Bi(0001) deposited on OsO₂(101) (rutile structure); ML-r2SCAN+rVV10 (remark: this method failed a lab check); interface separation energy: 0.78 J/m^2
Pd(111) deposited on MgB₂(10−11) (aluminium diboride structure); ML-r2SCAN+rVV10 (remark: this method failed a lab check); interface separation energy: 3.81 J/m^2
Hf(0001) deposited on CaTiO₃(100) (orthorhombic perovskite structure); ML-r2SCAN+rVV10 (remark: this method failed a lab check); interface separation energy: 2.46 J/m^2
Al3Sc(111) on NiGe(011) (MnP structure); ML-r2SCAN+rVV10 (remark: this method failed a lab check); interface separation energy: 2.26 J/m^2